Machine-learning estimates, not calculations

{"formula": "TiRe(111) (Pm-3m)/Bi4Te3(10-14) (R-3m)", "xc": "ML-predicted r²SCAN+rVV10", "remark": "this method failed a lab check: work of separation", "ideal work of separation [J m⁻²]": 3.02}
{"formula": "TiSb2(101) (I4/mcm)/Pt2Si(101) (I4/mmm)", "xc": "ML-predicted r²SCAN+rVV10", "ideal work of separation [J m⁻²]": 2.14}
{"formula": "NbGa3(101) (I4/mmm)/Ga4GeO8(001) (C2/m)", "xc": "ML-predicted r²SCAN+rVV10", "remark": "this method failed a lab check: work of separation", "ideal work of separation [J m⁻²]": 1.77}
{"formula": "V2C(110) (Pbcn)/Sr3BiN(110) (Pm-3m)", "xc": "ML-predicted r²SCAN+rVV10", "remark": "this method failed a lab check: work of separation", "ideal work of separation [J m⁻²]": 2.65}